Estimates, from a fitted model

ML-estimated electron affinity EA [electron volts]
HgC6N5H5Br2: 3.26
NiCs2: 1.53
CH6NGeCl3: 2.88
Li0.89Co0.2Ge1.8Ga0.11N3: 3.41
La3Si6Mo3N17: 3.15
Ag3Rb6Cs3Sb4: 1.18
SnH5CCl3N2 (Amm2, no. 38): 3.47
RuS1.86Se0.1: 4.47
AgCs3Sb2Cl10: 3.47
CsSi3HgN3O3: 2.77
NaBi0.1Sb0.9S2 (Pnma, no. 62): 3.42
Zn1.7Sn0.3N2: 3.86
Ag2H12C3O3I2N6: 2.78
Ga2CaSe3S: 3.38
WKBrCl6: 4.79
TeP2H5CCl3: 3.58
CH6NSiI3: 2.98
Pnma PtBr2: 4.67
HgAg2C4S4N4: 3.29
MoS3 (molybdenum trisulphide): 4.36
Ag4Be3Se5: 3.47
P2SnH5Br3C: 3.54
SrTePt2Se4: 4.16
Na4Ca2ZnSi2N6: 0.50
BaTaAg9SnS10: 3.81
Ba(NH2)2 (barium amide) (P21/c, no. 14): 1.04
SnTl2SrSe4: 4.00
Se0.3S0.7: 3.79
Ti6Er3N11: 3.33
ZnYbRbO3 (Cmcm, no. 63): 2.65
Te0.09S0.91: 3.88
Tl2GeCrSe4: 4.36